Estimates, from a fitted model

# ML-estimated Debye temperature [kelvins]; ML-estimated enthalpy of formation from the elements [eV per atom]
Mn2Sb0.96Ge0.04 is 234 -0.11
Sr-Ga-Pt compound SrGa3Pt is 255 -0.69
Sm3ScIn2Si3 (samarium scandium indium silicide) is 314 -0.75
CdPb2 is 104 0.01
SrFe0.73Si1.27 (strontium iron silicide) is 318 -0.43
tetragonal EuCu2As0.99Sb1.01 [I4/mmm] is 208 -0.61
Fe1.02Mo0.87Ni0.11P0.99As0.01 is 526 -0.53
NaTe3AgRh is 160 -0.45